Rough figures, taken from calculations and perturbed at random

{"formula": "monoclinic HfO2", "sg": "P21/c", "case": "nearest-neighbor pair of a Zr atom occupying a Hf site and Sc substituting for Hf", "xc": "approximate HSE06", "binding energy in the neutral charge state [eV]": 0.3}
{"formula": "α-quartz SiO2", "case": "Cu atom at an interstitial site beside Mg on the Si site", "xc": "approximate HSE06", "remark": "Mg_Si–Cu_i can rearrange into a lower defect; the host may rearrange around Mg_Si(+1); a lower state of Mg_Si(+1) may be missing", "binding energy (Fermi level at the valence band's top) [eV]": 0.64}